Estimates, from a fitted model

For each compound: ML-estimated band gap energy [electron volts]; ML-estimated formation enthalpy [eV/atom]; ML-estimated polycrystalline bulk modulus [gigapascals]; ML-estimated thermal conductivity [W m⁻¹ K⁻¹]; ML-estimated optical dielectric constant
Na2HgSe2, 1.78 -0.8 28 0.79 5.8
Mg16Re3Sn6Ge5, 0.37 -0.24 65 1.77 16.7
magnesium sodium sulfide MgNa6S4, 3.37 -1.4 34 2.85 3.37
Ba3CuO6Pt, 1.63 -2.1 100 1.40 4.63
zinc indium mercury telluride Zn4In2HgTe8, 1.32 -0.46 36 1.27 8.4
K2Ga3CuS6, 2.44 -1.1 40 1.23 4.44
Y0.73Sc0.27AlTeO6, 4.76 -2.7 170 4.97 3.48
Li3GeH3O5, 5.94 -1.8 38 3.32 2.38
AlSrBH2O3, 5.45 -2.3 66 2.30 2.99
rubidium barium hydride Rb2BaH4, 4.38 -0.40 14 1.76 3.04
sodium strontium vanadium oxide NaSrVO4 [Cmcm], 3.67 -2.8 63 2.53 3.31
europium platinum lead selenide Eu9PtPbSe13, 1.05 -1.8 59 0.89 9.6
Cs2Ge3(SbS5)2, 2.52 -0.66 19 0.74 5.5
cesium zirconium telluride Cs4ZrTe4, 2.53 -1.3 12 0.497 4.10
cesium copper tin sulfide Cs2Cu2SnS4, 2.33 -0.9 27 0.81 4.88
holmium ruthenium lead oxide HoRuPb2O6, 0.92 -1.9 130 1.65 7.3